- PtRb2Sb2 (Cmcm, No. 63): ML-r2SCAN+rVV10 (remark: without LO-TO splitting) highest Γ-point phonon frequency 207 cm^-1
- PbO3 (P2_1/m, No. 11): ML-HSE06 clamped-ion dielectric permittivity ε(∞) 5.02